Q: What does ML-r2SCAN and r2SCAN+rVV10 give for orthorhombic Y2SeS2 (Immm)?
A: The static dielectric constant is 13.

Q: What does ML-r2SCAN meta-GGA give for RbAuTl4 (Pmma)?
A: The K_0 is 24 GPa.

Q: What does ML-r2SCAN+rVV10 give for LaS(100) on top of orthorhombic perovskite BaTiO3(100), lattice match 2 (remark: this method failed a lab check)?
A: The work of separation per unit area is 1.8 J/m².

Task: estimate the ML-r2SCAN+U result for triclinic CoCr3PtO12 (P-1).
Answer: predicted electronic band gap 1.4 eV